The numbers that follow are not calculations or measurements: all are machine-learned estimates of what the specified method would give. Some random noise has been added.

If you need the segregation energy (energy change on moving the dopant from inside the semiconductor to its most stable interface site) for Ga on a host lattice site where NiB meets Si(110) (remark: an idealized interface), ML-estimated r2SCAN gives -0.5 eV.
Going by ML-estimated r2SCAN, the segregation energy (best interface site versus semiconductor bulk, negative values favour pile-up) for the ScRu (relaxed from COD 1523180)/Si(001) interface with the Zn_i defect (remark: an idealized interface) should be -2.33 eV.
What does ML-estimated r2SCAN give for the dopant segregation energy (positive if the dopant prefers the semiconductor interior to every interface site) of Mn at an interstitial site where Pd meets Si(001) (remark: an idealized interface)? -2.25 eV.
For substitutional Mg on the Si site at the interface of HfN on SiGe(110) (remark: an idealized interface), ML-estimated r2SCAN gives the interfacial segregation energy (energy at the preferred interface site, taking the semiconductor interior as zero) as about -0.9 eV.
When N on the Si sublattice where ScRu meets Si(111) (remark: an idealized interface) is treated with ML-estimated r2SCAN, the segregation energy (final minus initial energy as the dopant leaves the semiconductor interior for the best interface site) is about -3.1 eV.
The table lists the ML-estimated r2SCAN interfacial segregation energy (energy at the preferred interface site, taking the semiconductor interior as zero) for P on the Si sublattice located at the Si(111)/La boundary (remark: an idealized interface) as about -0.6 eV.
In this work, the segregation energy (minimum dopant energy over interface sites minus its energy within the semiconductor) for Mg substituting for Ge at the interface of Mo3Ge on Ge(110) (remark: an idealized interface) at the ML-estimated r2SCAN level is -1.60 eV.
For a system consisting of the Zr_i defect at the interface of Si(001) with an overlayer of Ni3Sb (remark: an idealized interface), the ML-estimated r2SCAN energy of segregation (dopant at the optimal interface site minus dopant in the semiconductor) is about -2.5 eV.
For the bulk-to-interface segregation energy for a single P atom replacing Si at an interface site in the Y5Ge3 (Mn5Si3 type)/Si(001) stack (remark: an idealized interface), the ML-estimated r2SCAN value is -1.2 eV.
According to ML-estimated r2SCAN, the best-site segregation energy (interface minus semiconductor interior) for an interstitial Fe atom where HfMo2 meets Si(001) (remark: an idealized interface) equals -2.1 eV.
The value we adopt for the ML-estimated r2SCAN dopant segregation energy of the P-on-Si substitution located at the Si(111)/HfIr3 boundary (remark: an idealized interface) is about -0.8 eV.
ML-estimated r2SCAN puts the dopant segregation energy (best interface site relative to the semiconductor interior, negative if the interface is preferred) for one Cr atom in an interstitial position in the interfacial region of CaGe2/Si(111) (remark: an idealized interface) at about -0.5 eV.
The ML-estimated r2SCAN data give the segregation energy for the Ta_i defect at the buried interface of HfMo2-covered SiGe(001) (remark: an idealized interface) as -3.4 eV.
Estimated interfacial dopant segregation energy for an interface between Bi and Si(001) containing the B_i defect (remark: an idealized interface) (ML-estimated r2SCAN): -2.68 eV.
The ML-estimated r2SCAN number for the solute segregation energy (energy with the dopant at its preferred interface site less that with it in the semiconductor) of an interface between Hf2Cu (relaxed from COD 1524980) and Ge(001) containing the Mg-on-Ge substitution (remark: an idealized interface) is about -2.4 eV.
